* amorphous 61.9ZrO2-29La2O3-9TeO2 (mol%): ML-r²SCAN+rVV10 (remark: a learned potential made the glass) elastic modulus (E) 97 GPa